formula & symmetry & method & Debye temperature of the mean phonon frequency [K] \\
\hline
SrZn3Te4 & I-42m & ML-r²SCAN+rVV10 & 215 \\
CuSbCr4Se8 & F-43m & ML-r²SCAN & 318 \\
Na2NiO2 & R-3m & ML-r²SCAN+U & 562 \\
FrLuSe2 & R-3m & ML-r²SCAN+rVV10 & 201 \\
Y2TiO5 & Pnma & ML-r²SCAN & 688 \\
YVO4 & I41/amd & ML-r²SCAN & 751 \\
BaMgH4 & Cmcm & ML-r²SCAN & 1249 \\
K4As4Br3NF12 & C2 & ML-r²SCAN & 458 \\
Rb2PdF6 & Fm-3m & ML-r²SCAN & 475 \\
Ca2ScInS5 & Cmc21 & ML-r²SCAN & 377 \\
MnGe & P213 & ML-r²SCAN & 313 \\
MnZnS2 & R3m & ML-r²SCAN & 396 \\
ScGeBO5 & P31 & ML-r²SCAN & 956 \\
Mg3Ni3GeAu3 & P4/mmm & ML-r²SCAN & 303 \\
Ti3AlInCo2O11 & R-3c & ML-r²SCAN+U & 730 \\
Ag2NiS2 & R-3m & ML-r²SCAN+U & 311 \\